Machine-learning estimates, not calculations

| Formula | Theory | Remark | Work of separation (WoS) [J m⁻²] |
|---|---|---|---|
| FeAl3Si2(100)/LuNiSb(100) stack | ML-r2SCAN+rVV10 | this method failed a lab check: work of separation | 2.15 |
| Ba3As2O8(01-12)/Bi2OS2(001) stack | ML-r2SCAN+rVV10 | - | 0.47 |
| R-3m PdCoO2(0001) on Cmcm NiB(010) | ML-r2SCAN+rVV10 | - | 4.23 |
| YZn(100)/Ta2Ni(101) stack | ML-r2SCAN+rVV10 | - | 3.79 |
| C2/c LaNbO4(22-1) on I4/mmm Ca4As2O(001) | ML-r2SCAN+rVV10 | - | 0.87 |
| BaCu2O2(001)/orthorhombic CaSnO3(010) stack | ML-r2SCAN+rVV10 | - | 2.57 |
| Au(100)/TiW(110) [bcc (110)] stack | ML-r2SCAN+rVV10 | - | 4.1 |
| PdTe(10-10)/ZrGe2(021) stack | ML-r2SCAN+rVV10 | - | 1.2 |